Estimates from a network trained on simulations for real and hypothetical materials (not calculations):

When CsTaSe<sub>3</sub> (Cmc2<sub>1</sub>) is calculated with ML-DFT (r2SCAN), the isotropic average of the lattice thermal conductivity tensor at 300 K without isotopic disorder (phonon Boltzmann equation, r2SCAN meta-GGA) is 0.91 W/(m K).

When Be<sub>3</sub>Sb<sub>2</sub> (P-3m1) (temperature: 300) is calculated with ML-DFT (r2SCAN), the isotropic average of the lattice thermal conductivity tensor at 300 K without isotopic disorder (phonon Boltzmann equation, r2SCAN meta-GGA) is 7.6 W/(m K).